Surrogate-model predictions

compound & space group & case & functional & result \\
\hline
HfO$_{2}$ & Pca2$_{1}$ & defect pair of an O monovacancy and a Si substitutional on O (V$_{O}$–Si$_{O}$) & surrogate HSE & pair binding energy (Si$_{O}^{6+}$ + V$_{O}^{2+}$ -> (Si$_{O}$–V$_{O}$)$^{8+}$, energy released on pairing) -1.81 eV \\
wurtzite GaN & P63mc & I on N's site next to Re on Ga's site & ML-predicted HSE & pair binding energy (Fermi level at the valence band maximum, energy released on pairing) -2.19 eV \\
diamond cubic Si & Fd-3m & interstitial Cr next to interstitial Fe & ML-HSE & pair binding energy (Cr$_{i}^{+}$ + Fe$_{i}^{0}$ -> (Cr$_{i}$–Fe$_{i}$)$^{+}$, energy released on pairing) 0.45 eV \\
hafnon (HfSiO$_{4}$) & - & defect pair of F at an interstitial site and a W substitutional on Hf (F$_{i}$–W$_{Hf}$) & ML-predicted HSE & pair binding energy (W$_{Hf}^{2+}$ + F$_{i}^{0}$ -> (W$_{Hf}$–F$_{i}$)$^{2+}$, energy released on pairing) -0.03 eV \\
MgO & Fm-3m & Lu on Mg's site next to interstitial K & ML-estimated HSE & pair binding energy (Lu$_{Mg}^{0}$ + K$_{i}^{+}$ -> (Lu$_{Mg}$–K$_{i}$)$^{+}$, energy released on pairing) 0.09 eV \\
wurtzite ZnO & - & defect pair of a Sc substitutional on Zn and a F substitutional on O (Sc$_{Zn}$–F$_{O}$) & surrogate HSE & pair binding energy (neutral pair from neutral constituents, energy released on pairing) -0.66 eV \\
InGaZnO4 & P2/m & Si on Zn's site next to Y on Ga's site, an ordered alloy & ML-predicted HSE & pair binding energy (neutral pair from neutral constituents, energy released on pairing) 0.16 eV \\
wurtzite AlN & P6$_{3}$mc & defect pair of a Te substitutional on N and a Sn substitutional on Al (Te$_{N}$–Sn$_{Al}$) & ML-predicted HSE & pair binding energy (Sn$_{Al}^{-}$ + Te$_{N}^{+}$ -> (Sn$_{Al}$–Te$_{N}$)$^{0}$, energy released on pairing) 1.36 eV \\
alpha-quartz SiO$_{2}$ & - & defect pair of C at an interstitial site and an Y substitutional on Si (C$_{i}$–Y$_{Si}$) & ML-estimated HSE & pair binding energy (Y$_{Si}^{-}$ + C$_{i}^{2-}$ -> (Y$_{Si}$–C$_{i}$)$^{3-}$, energy released on pairing) -0.53 eV \\
h-BN & - & defect pair of Li at an interstitial site and a C substitutional on B (Li$_{i}$–C$_{B}$) & estimated HSE & pair binding energy (C$_{B}^{0}$ + Li$_{i}^{0}$ -> (C$_{B}$–Li$_{i}$)$^{0}$, energy released on pairing) 1.91 eV \\
beta-SiC & - & defect pair of a P substitutional on C and a B substitutional on C (P$_{C}$–B$_{C}$) & surrogate HSE & pair binding energy (neutral pair from neutral constituents, energy released on pairing) 2.08 eV \\
monoclinic ZrO2 & P21/c & Si on Zr's site next to interstitial Cr & ML-HSE & pair binding energy (neutral pair from neutral constituents, energy released on pairing) 1.15 eV \\
α-Al$_{2}$O$_{3}$ & - & defect pair of a Fe substitutional on Al and a Fe substitutional on Al (Fe$_{Al}$–Fe$_{Al}$) & ML-predicted HSE & pair binding energy (Fe$_{Al}^{0}$ + Fe$_{Al}^{+}$ -> (Fe$_{Al}$–Fe$_{Al}$)$^{+}$, energy released on pairing) 0.25 eV \\
β-Ga$_{2}$O$_{3}$ & C2/m & defect pair of a Sr substitutional on Ga and a Na substitutional on Ga (Sr$_{Ga}$–Na$_{Ga}$) & ML-estimated HSE & pair binding energy (Na$_{Ga}^{2-}$ + Sr$_{Ga}^{-}$ -> (Na$_{Ga}$–Sr$_{Ga}$)$^{3-}$, energy released on pairing) -0.62 eV \\
bixbyite In2O3 & Ia-3 & interstitial Li next to interstitial Na & ML-predicted HSE & pair binding energy (Fermi level at the conduction band minimum, energy released on pairing) -0.21 eV \\
zinc-blende ZnTe & - & defect pair of a Sr substitutional on Zn and a N substitutional on Te (Sr$_{Zn}$–N$_{Te}$) & ML-HSE & pair binding energy (N$_{Te}^{-}$ + Sr$_{Zn}^{0}$ -> (N$_{Te}$–Sr$_{Zn}$)$^{-}$, energy released on pairing) 0.62 eV \\